These calculated values have been blurred a little, so none is exact.

Question: For vacancy-assisted diffusion of substitutional B on C sites in 3C-SiC (+1 charge state), what is the migration barrier (in all three dimensions) in approximate DFT-r2SCAN? Answer: 5.9 eV.
The lowest energy found relative to the nearest pair (charge +2, 4.71 Å apart) obtained with approximate DFT-r2SCAN for Bi on Ge's site next to Bi on Ge's site in diamond-cubic Ge (Fd-3m) is 0.0 eV.
Within approximate r²SCAN+rVV10 with HSE06 band edges, the valence offset (film less substrate) for the MgSe(100)/SiO2(101) [P4_32_12] interface comes to 3.28 eV.
In this work, the free energy of segregation to grain boundaries for Sb solute in Au at 600 K at the approximate DFT-r2SCAN level is -0.64 eV.
Using approximate r²SCAN+rVV10, we find that the work of separation for a film of Ag(111) on Fe2P-type Pd2Si(11−21) is 2.32 J/m².
In the approximate DFT-r2SCAN description of the InAs/GaSb(001) heterojunction, the valence band offset (InAs less GaSb) is -0.45 eV.
The table lists the approximate DFT-HSE06 binding energy (positive if they attract) (Fermi level at the conduction band's bottom) for the Ti-O pair (Ti_Hf–O_i) in baddeleyite-type HfO2 as about -0.4 eV.
In approximate DFT-r2SCAN, the transition level above valence band (+2/+1) associated with Hf on Al's site next to Si on Al's site in wurtzite AlN (P63mc) is 3.91 eV.
For reference, the approximate DFT-HSE06 binding energy (positive if they attract) (between neutral defects) for the N-W pair (N_O–W_In) in bixbyite In2O3 (Ia-3) is about 2.91 eV.
The predicted binding energy (positive if they attract) (between neutral defects) for Si on Ga's site next to a vacancy of Ga in InGaZnO4 (P2/m, an ordered alloy) (remark: Si_Ga–v_Ga can rearrange into a lower defect; the host may rearrange around v_Ga(0); v_Ga can rearrange into a lower defect), using approximate DFT-HSE06, is about 2.13 eV.
Entry for the In0.6875Al0.3125As0.75P0.25–Ga0.4375In0.5625As heterointerface grown on InP(001): approximate HSE06 + SOC electron barrier from the first layer into the second = -0.3 eV.
The approximate r²SCAN+rVV10 with HSE06 band edges functional places the conduction offset (film less substrate) for the hexagonal ZnS(10-10) [4H polytype]/Cu2MgSiS4(010) interface at about 0.08 eV.
When Fe migration by the interstitial mechanism in Ga2O3 (C2/m, β-phase, charge +2, unpaired electrons: 4) is treated with approximate DFT-r2SCAN, the upper bound on the migration barrier (in all three dimensions) is about 1.2 eV.
Question: For the Sn-vacancy pair (Sn_Ga–V_Ga) in monoclinic Ga2O3 (remark: Sn_Ga–v_Ga(+2) can rearrange into a lower defect; the host may rearrange around Sn_Ga–v_Ga(+2); Sn_Ga–v_Ga can rearrange into a lower defect; v_Ga(+1) can rearrange into a lower defect; the host may rearrange around v_Ga(+1); v_Ga can rearrange into a lower defect), what is the binding energy (positive if they attract) (Sn_Ga(+1) + v_Ga(+1) → Sn_Ga–v_Ga(+2)) in approximate DFT-HSE06? Answer: about 0.21 eV.
Using approximate DFT-HSE06, we find that the binding energy (positive if they attract) (between neutral defects) for the Li-vacancy pair (Li_Zn–V_Zn) in zincite (ZnO) (remark: a level of Li_Zn(0) may be missing; Li_Zn probably holds its hole too weakly here) is 0.52 eV.
Property: hole barrier from the first layer into the second; system: the Hg0.1875Zn0.625Cd0.1875S0.4375Se0.5625–Zn0.8125Mg0.1875S0.125Se0.875 heterointerface grown on GaAs(001); approximate HSE06 + SOC value: 0.0 eV.
In this work, the top of the highest hop in which the guest moves for vacancy-assisted diffusion of substitutional P on As sites in zinc-blende GaAs (-1 charge state) at the approximate DFT-HSE06 level is 2.17 eV.
At the approximate r²SCAN+rVV10 with HSE06 band edges level, the electron barrier for Nb3B2(100)/ZnSnSb2(100) (remark: this method failed a lab check: a barrier's change between two metals on one substrate) is 0.60 eV.
